Neural-network predictions for real and hypothetical materials (not simulated directly).

* Pd in Mo at 450 K: ML-DFT (r2SCAN) GB segregation free energy -1.20 eV
* Mo₃Ge₂(100) surface [P1̄]: ML-DFT (r2SCAN) specific surface energy 1.64 J/m^2
* Ca₁₉O₁₈(O₂) [P4/n]: ML-DFT (r2SCAN) estimated band gap 3.74 eV
* Nb₉C₂Si₄(0001) surface [R32]: an ML model of the study of adsorption in HSE06+D4 (starting from r²SCAN's structures) adsorption energy of hydrogen from HSE06 with the D4 dispersion correction -1.22 eV
* KNa₄Ba₄(AsO₄)₄F [I4̄]: ML-r²SCAN, quasi-harmonic to first order r²SCAN orientation-averaged coefficient of linear thermal expansion at 300 K 18.7 10⁻⁶/K
* LiGa(110) (Fd3̄m) deposited on InP(111)A (F4̄3m), fit 2: ML-r²SCAN+rVV10 (remark: this method failed a lab check) work of separation (WoS) 1.40 J/m^2
* LaY₃MgSn₂Pb(112̄0) surface [R3̄m]: ML-DFT (r2SCAN) workfunction 3.48 eV
* Co5SiSb [P4/mmm]: ML-DFT (r2SCAN) estimated band gap 0.00 eV
* a-Si-Zr-Al-O-N (cation ratio Si:Zr:Al = 52:25:23, N/(N+O) = 0.32): ML-r²SCAN+rVV10 (remark: a learned potential made the glass) E 135 GPa
* Cd5SeS4 [R3m], (11-20) surface: ML-r²SCAN+rVV10 VBM depth below vacuum 6.11 eV
* Al₂BiP [I4̄2d], molybdenum on the aluminum site (MoAl): an ML model of the study of a defect (r²SCAN+rVV10, against HSE06's band edges) (remark: further charges may be stable) defect formation energy E_f (EF at midgap, most favorable chemical potentials) 3.15 eV
* amorphous InTaSe4 on 4H-SiC: ML-r²SCAN with hybrid band edges (remark: a learned potential made the glass; this method failed a lab check) electron injection barrier 0.19 eV
* Ce₂ZrO₆ [P2₁/m], neutral oxygen vacancy (VO), O-rich: ML-DFT (r2SCAN) ΔEf 3.40 eV
* Mg₃ZnSe₄ [P4̄3m], aluminum on the magnesium site (AlMg): ML-DD-RSH-CAM (remark: further charges may be stable) (+1/0) CTL above the VBM 4.01 eV
* Ba₂SeS [P6₃/mmc], at 300 K: ML-r²SCAN+rVV10 lattice thermal conductivity κl in the absence of isotopic disorder 4.0 W m⁻¹ K⁻¹
* Ba₂Y(BO₃)₂Cl [P2₁/m]: ML-DFT (r2SCAN) electronic dielectric constant 3.10